# Predictions of a model fitted to DFT for materials that may not exist (not first-principles results)

When Y2Sc2Ge2C (space group I4/mmm) is calculated with ML-r²SCAN, the shear modulus is 69 GPa.
When Ho2Te5O13 (space group P-1) is calculated with ML-HSE (remark: 4f levels left out), the estimated band gap is 4.20 eV.